Estimated by a model fitted to DFT

Q: What does ML-r²SCAN+rVV10 give for Cu₃Au(100) [Pm3̄m] covered by Ta(110) [Im3̄m]?
A: The work of separation is 4.5 J/m2.

Task: estimate the ML-r²SCAN+rVV10 result for P-421m BaSe3(001) on Pca21 ZrO2(100).
Answer: work of separation 0.6 J/m2

Q: What does ML-r²SCAN+rVV10 give for Ni₂In₃(011̄1) [P3̄m1] covered by LaZn(110) [Pm3̄m]?
A: The work of separation is 2.1 J/m2.

Q: What does ML-r²SCAN+rVV10 give for RbTbS₂(101̄1) [R3̄m] covered by Ru(101̄0) [P6₃/mmc] (remark: this method failed a lab check: work of separation)?
A: The work of separation is 1.4 J/m2.

Q: What does ML-r²SCAN+rVV10 give for ZrO₂(101) [P4₂/nmc] covered by GeS(100) [Pnma]?
A: The work of separation is 0.5 J/m2.

Q: What does ML-r²SCAN+rVV10 give for PdSi(111) [Pnma] covered by LaSb(100) [Fm3̄m]?
A: The work of separation is 1.6 J/m2.

Q: What does ML-r²SCAN+rVV10 give for Ni₂Si(001) [Pnma] covered by Ti₃Se₄(101̄0) [P6₃/m]?
A: The work of separation is 2.2 J/m2.

Task: estimate the ML-r²SCAN+rVV10 result for Zr₉S₂(001) [I4₁/amd] covered by MgPd(100) [Pm3̄m].
Answer: work of separation 3.9 J/m2

Q: What does ML-r²SCAN+rVV10 give for I-42d AgGaS2(101) on Fm-3m Ba2MgWO6(100)?
A: The work of separation is 1.1 J/m2.

Q: What does ML-r²SCAN+rVV10 give for Sb₂Te₂Se(0001) [R3̄m] covered by YZn(100) [Pm3̄m] (remark: this method failed a lab check: work of separation)?
A: The work of separation is 2.4 J/m2.

Task: estimate the ML-r²SCAN+rVV10 result for BeTe(100) [F4̄3m] covered by CuTe(001) [Pmmn] (remark: this method failed a lab check: work of separation).
Answer: work of separation 0.3 J/m2

Task: estimate the ML-r²SCAN+rVV10 result for ZrTe(101̄0) [P6̄m2] covered by Sr(101̄1) [P6₃/mmc].
Answer: work of separation 1.3 J/m2